ML estimates for real and hypothetical materials.

1. amorphous In77Si15Sn8 oxide: ML-r²SCAN+rVV10 (remark: a learned potential made the glass) ρ 6.23 g/cm3
2. amorphous Sn60Ga29P11 oxide: ML-r²SCAN+rVV10 (remark: a learned potential made the glass) ρ 5.77 g/cm3
3. amorphous Hf52Ta28La20 oxide: ML-r²SCAN+rVV10 (remark: a learned potential made the glass) ρ 8.39 g/cm3
4. amorphous tellurium niobium titanium oxide (Te0.61Nb0.24Ti0.15O2.12): ML-r²SCAN+rVV10 (remark: a learned potential made the glass) ρ 5.09 g/cm3
5. amorphous tellurium phosphorus oxide (Te0.72P0.28O2.14): ML-r²SCAN+rVV10 (remark: a learned potential made the glass) ρ 4.93 g/cm3
6. a-(Nb0.56Ta0.44)2O5: ML-r²SCAN+rVV10 (remark: a learned potential made the glass) ρ 5.52 g/cm3
7. a-Hf28.7La8.1O50.6N12.6: ML-r²SCAN+rVV10 (remark: a learned potential made the glass) ρ 8.84 g/cm3
8. amorphous Co4Si alloy: ML-r2SCAN (remark: a learned potential made the glass) ρ 8.02 g/cm3
9. a-As-Si-Se (31 at.% Si and 15 at.% Se, balance As): ML-r²SCAN+rVV10 (remark: a learned potential made the glass) ρ 3.95 g/cm3
10. amorphous Nb-As-Al alloy (33 at.% As and 20 at.% Al, balance Nb): ML-r²SCAN+rVV10 (remark: a learned potential made the glass) ρ 6.50 g/cm3
11. a-La-Ti-O (cation ratio La:Ti = 86:14): ML-r²SCAN+rVV10 (remark: a learned potential made the glass) ρ 6.00 g/cm3
12. a-Se-Ge-As-Ta (27 at.% Ge, 16 at.% As and 9 at.% Ta, balance Se): ML-r²SCAN+rVV10 (remark: a learned potential made the glass) ρ 5.06 g/cm3
13. amorphous Si72B11Zr9Ge8 oxide: ML-r²SCAN+rVV10 (remark: a learned potential made the glass) ρ 2.52 g/cm3
14. amorphous Hf64Si21Zr15 oxide: ML-r²SCAN+rVV10 (remark: a learned potential made the glass) ρ 7.35 g/cm3
15. amorphous Y₂O₃-Al₂O₃ (molar ratio 63:37): ML-r²SCAN+rVV10 (remark: a learned potential made the glass) ρ 4.51 g/cm3
16. a-Te-S-Si-Ge (35 at.% S, 15 at.% Si and 14 at.% Ge, balance Te): ML-r²SCAN+rVV10 (remark: a learned potential made the glass) ρ 3.74 g/cm3